Machine-learning estimates, not calculations

* Bi2O3(010) covered by Pt3Ge(101): surrogate r2SCAN+rVV10 (remark: this method failed a lab check: work of separation) work of separation 0.72 J/m²
* P4/mmm MnPt(110) on Pnma TiSi(210): surrogate r2SCAN+rVV10 work of separation 3.34 J/m²
* Fd-3m Ag2MoO4(111) on P63mc ZnO(0001)A: surrogate r2SCAN+rVV10 work of separation 1.17 J/m²
* TiS2(0001) covered by NdMg2(110): surrogate r2SCAN+rVV10 (remark: this method failed a lab check: work of separation) work of separation 2.13 J/m²
* Cu3TaSe4(110) covered by BaO(100): surrogate r2SCAN+rVV10 work of separation 0.8 J/m²
* Pm-3m TiRu(100) on Fm-3m K2Te(111): surrogate r2SCAN+rVV10 (remark: this method failed a lab check: work of separation) work of separation 1.03 J/m²
* ε-GaSe(0001) covered by Ta(100): surrogate r2SCAN+rVV10 (remark: this method failed a lab check: work of separation) work of separation 2.25 J/m²
* Pm-3m KMgF3(110) on P63mc GaN(11-20): surrogate r2SCAN+rVV10 work of separation 0.91 J/m²
* ScAs(100) covered by CuAl2(101): surrogate r2SCAN+rVV10 work of separation 1.28 J/m²
* Li2PdO2(001) covered by Ni3N(10-11): surrogate r2SCAN+rVV10 (remark: this method failed a lab check: work of separation) work of separation 1.59 J/m²
* P6/mmm NbB2(0001) on P63/m Ba4Ta2O9(0001): surrogate r2SCAN+rVV10 (remark: this method failed a lab check: work of separation) work of separation 0.63 J/m²
* Ni3Si(100) covered by TiC(100): surrogate r2SCAN+rVV10 work of separation 3.88 J/m²
* SrRuO3(100) covered by LaPt2(110): surrogate r2SCAN+rVV10 work of separation 3.72 J/m²
* Rb2Se(110) covered by NaCl(100): surrogate r2SCAN+rVV10 work of separation 0.28 J/m²
* YbHg(111) covered by WP2(111): surrogate r2SCAN+rVV10 work of separation 2.32 J/m²
* CuAlSe2(110) covered by Ru(0001): surrogate r2SCAN+rVV10 (remark: this method failed a lab check: work of separation) work of separation 1.92 J/m²